Approximate values from a learned model for known or invented materials (not calculations).

ML-r2SCAN meta-GGA gives NiGa15Si8Te8 in C2, No. 5 a resistivity × MFP along the best axis of 79 ×10⁻¹⁶ Ω m².
ML-r2SCAN meta-GGA predicts that CeGd3Sc6Ga2Se3O6 in Cm, No. 8 has a resistivity × MFP along the best axis of 38.2 ×10⁻¹⁶ Ω m².
ML-r2SCAN meta-GGA gives Ca2ScPd4Sn3 in P-4m2, No. 115 a resistivity × MFP along the best axis of 15.7 ×10⁻¹⁶ Ω m².
ML-r2SCAN meta-GGA predicts that In3GaFe9Co3 in P4/mmm, No. 123 has a resistivity × MFP along the best axis of 10.9 ×10⁻¹⁶ Ω m².
ML-r2SCAN+U predicts that SrYMn2O5 in P4/nmm, No. 129 has a resistivity × MFP along the best axis of 39.2 ×10⁻¹⁶ Ω m².
ML-r2SCAN meta-GGA predicts that Y2Mg4IrCu in Amm2, No. 38 has a resistivity × MFP along the best axis of 12.5 ×10⁻¹⁶ Ω m².
ML-r2SCAN meta-GGA gives Pt9AgSn2 in P4/mmm a resistivity × MFP along the best axis of 11.0 ×10⁻¹⁶ Ω m².
ML-r2SCAN meta-GGA predicts that Sc5Pd6Zn in Immm, No. 71 has a resistivity × MFP along the best axis of 10.3 ×10⁻¹⁶ Ω m².
ML-r2SCAN meta-GGA predicts that Rh5Pb in Cmmm, No. 65 has a resistivity × MFP along the best axis of 7.5 ×10⁻¹⁶ Ω m².
ML-r2SCAN meta-GGA gives Y3Mg2Pd4 in C2/m, No. 12 a resistivity × MFP along the best axis of 13.4 ×10⁻¹⁶ Ω m².
ML-r2SCAN meta-GGA predicts that Ta2Ni3Co3 in Pmmm, No. 47 has a resistivity × MFP along the best axis of 16.8 ×10⁻¹⁶ Ω m².
ML-r2SCAN meta-GGA predicts that Co3CaPt4 in Cmc21, No. 36 has a resistivity × MFP along the best axis of 14.2 ×10⁻¹⁶ Ω m².
ML-r2SCAN meta-GGA gives Sc4AsSe3 in I4/mmm, No. 139 a resistivity × MFP along the best axis of 11.9 ×10⁻¹⁶ Ω m².
ML-r2SCAN meta-GGA predicts that ordered Ba0.5Ca1.5Zn in Cmmm, No. 65 has a resistivity × MFP along the best axis of 18.3 ×10⁻¹⁶ Ω m².
ML-r2SCAN meta-GGA predicts that Lu3Sc2W3C7 in P4/mmm, No. 123 has a resistivity × MFP along the best axis of 19.6 ×10⁻¹⁶ Ω m².
ML-r2SCAN+U gives Rb2Mn3O8 in P-62m, No. 189 a resistivity × MFP along the best axis of 65.9 ×10⁻¹⁶ Ω m².
ML-r2SCAN meta-GGA predicts that Ca4NiAu in C2/c, No. 15 has a resistivity × MFP along the best axis of 21.1 ×10⁻¹⁶ Ω m².
ML-r2SCAN+rVV10 predicts that Ba6SnGe2Te3 in C2/m, No. 12 has a resistivity × MFP along the best axis of 357 ×10⁻¹⁶ Ω m².
ML-r2SCAN meta-GGA predicts that Ga2GeN in Imm2 has a resistivity × MFP along the best axis of 12.0 ×10⁻¹⁶ Ω m².
ML-r2SCAN meta-GGA gives HfScIrAuN in P4/mmm, No. 123 a resistivity × MFP along the best axis of 10.9 ×10⁻¹⁶ Ω m².
ML-r2SCAN meta-GGA predicts that ScSb3 in Cmcm, No. 63 has a resistivity × MFP along the best axis of 15.3 ×10⁻¹⁶ Ω m².
ML-r2SCAN meta-GGA predicts that Ba18Al7Zn6Cr3 in Imm2, No. 44 has a resistivity × MFP along the best axis of 59.0 ×10⁻¹⁶ Ω m².
ML-r2SCAN meta-GGA predicts that Nb6RuTe2 in P-62m, No. 189 has a resistivity × MFP along the best axis of 12.0 ×10⁻¹⁶ Ω m².
ML-r2SCAN meta-GGA gives Mg8AgAu2 in Immm, No. 71 a resistivity × MFP along the best axis of 12.0 ×10⁻¹⁶ Ω m².
ML-r2SCAN meta-GGA gives Ta3SiPt in Cmcm, No. 63 a resistivity × MFP along the best axis of 13.4 ×10⁻¹⁶ Ω m².
ML-r2SCAN meta-GGA gives NaCa3Nb3SnMo3P6 in Pm a resistivity × MFP along the best axis of 20.3 ×10⁻¹⁶ Ω m².
ML-r2SCAN meta-GGA gives Ti3InCSb in P-3m1, No. 164 a resistivity × MFP along the best axis of 12.8 ×10⁻¹⁶ Ω m².
ML-r2SCAN meta-GGA gives Ba2IrAg3Sn4 in P-4m2, No. 115 a resistivity × MFP along the best axis of 11.9 ×10⁻¹⁶ Ω m².
ML-r2SCAN meta-GGA predicts that Sc2Ta3Cr3Si5 in Immm has a resistivity × MFP along the best axis of 23.2 ×10⁻¹⁶ Ω m².
ML-r2SCAN meta-GGA gives TaPd6Hf in P4/mmm a resistivity × MFP along the best axis of 17.4 ×10⁻¹⁶ Ω m².
ML-r2SCAN meta-GGA predicts that TaV2Ir in P42/mmc has a resistivity × MFP along the best axis of 13.6 ×10⁻¹⁶ Ω m².
ML-r2SCAN meta-GGA predicts that Cr2FeC2 in Immm, No. 71 has a resistivity × MFP along the best axis of 11.4 ×10⁻¹⁶ Ω m².